CdZnO2 (space group Pna21), Li on Cd's site by ML-r2SCAN with HSE06 band edges (remark: further charges may be stable) -> (+1/0) CTL below the CBM 1.46 eV
AlAsO4 (space group P3121), interstitial H by ML-r2SCAN with HSE06 band edges (remark: further charges may be stable) -> (+1/0) CTL below the CBM 2.00 eV
W2SeS3 (space group Pm), H interstitial (H_i) by ML-HSE06 hybrid DFT (remark: further charges may be stable) -> (+1/0) CTL below the CBM 0.38 eV
Zr2SiN4 (space group Fddd), N on Zr's site by ML-DD-RSH-CAM (remark: further charges may be stable) -> (+1/0) CTL below the CBM 1.85 eV
PtP2 (space group Pa-3), O on P's site by ML-r2SCAN with HSE06 band edges (remark: further charges may be stable) -> (+1/0) CTL below the CBM 0.80 eV
LuWN2 (lutetium tungsten nitride) (space group P-1), substitutional C impurity at the N site (C_N) by ML-DD-RSH-CAM (remark: further charges may be stable) -> (+1/0) CTL below the CBM 0.65 eV
BaAu2P4 (barium gold phosphide) (space group Fddd), substitutional O impurity at the P site (O_P) by ML-HSE06 hybrid DFT (remark: further charges may be stable) -> (+1/0) CTL below the CBM 0.33 eV
Cd3BeSe4 (cadmium beryllium selenide) (space group P-43m), substitutional Er impurity at the Cd site (Er_Cd) by ML-r2SCAN+rVV10 with HSE06 band edges (remark: further charges may be stable; 4f levels left out) -> (+1/0) CTL below the CBM 0.01 eV
BaCaTe4 (barium calcium telluride) (space group P4/nbm), substitutional I impurity at the Te site (I_Te) by ML-DD-RSH-CAM (remark: further charges may be stable) -> (+1/0) CTL below the CBM 0.82 eV
Ag6Ge4IClF12 (space group R-3c), vacant F site (Va_F) by ML-HSE06 hybrid DFT (remark: further charges may be stable) -> (+1/0) CTL below the CBM 1.44 eV
KCuS (space group Pnma), F on S's site by ML-HSE06 hybrid DFT (remark: further charges may be stable) -> (+1/0) CTL below the CBM 1.33 eV
ZnGe2 (zinc germanide) (space group P4_32_12), vacant Ge site (Va_Ge) by ML-HSE06 hybrid DFT (remark: further charges may be stable) -> (+1/0) CTL below the CBM 0.84 eV
ZnSiAsP (space group Cc), Ta on Si's site by ML-DD-RSH-CAM (remark: further charges may be stable) -> (+1/0) CTL below the CBM 1.26 eV
H6C7SBrClO (space group P-1), interstitial H (H_i) by ML-HSE06 hybrid DFT (remark: further charges may be stable) -> (+1/0) CTL below the CBM 2.60 eV
C3H12BN (space group P21/c), H on B's site by ML-r2SCAN with HSE06 band edges (remark: further charges may be stable) -> (+1/0) CTL below the CBM 5.33 eV
CaSiN2 (space group Pna21), interstitial Si by ML-HSE06 hybrid DFT (remark: further charges may be stable) -> (+1/0) CTL below the CBM 2.15 eV
BaHgSe2 (space group Pmc21), La on Ba's site by ML-DD-RSH-CAM (remark: further charges may be stable) -> (+1/0) CTL below the CBM 0.05 eV
Ga2PTe (space group P-3m1), substitutional Si impurity at the P site (Si_P) by ML-r2SCAN+rVV10 with HSE06 band edges (remark: further charges may be stable) -> (+1/0) CTL below the CBM 1.34 eV
Cs3TaO4 (cesium tantalum oxide) (space group C2/c), interstitial Ta (Ta_i) by ML-HSE06 hybrid DFT (remark: further charges may be stable) -> (+1/0) CTL below the CBM 1.15 eV
Mg2SnSiP4 (space group I-4), substitutional As impurity at the Sn site (As_Sn) by ML-HSE06 hybrid DFT (remark: further charges may be stable) -> (+1/0) CTL below the CBM 0.72 eV
CaC2 (calcium carbide) (space group I4/mmm), substitutional N impurity at the C site (N_C) by ML-r2SCAN with HSE06 band edges (remark: further charges may be stable) -> (+1/0) CTL below the CBM 0.02 eV
AlN (space group P63mc), interstitial N by ML-HSE06 hybrid DFT (remark: further charges may be stable) -> (+1/0) CTL below the CBM 3.30 eV
MgCdSe2 (magnesium cadmium selenide) (space group P-4m2), Li interstitial (Li_i) by ML-DD-RSH-CAM (remark: further charges may be stable) -> (+1/0) CTL below the CBM 0.12 eV
Lu3InGa4As8 (lutetium indium gallium arsenide) (space group P2), substitutional La impurity at the Lu site (La_Lu) by ML-r2SCAN+rVV10 with HSE06 band edges (remark: further charges may be stable) -> (+1/0) CTL below the CBM 1.14 eV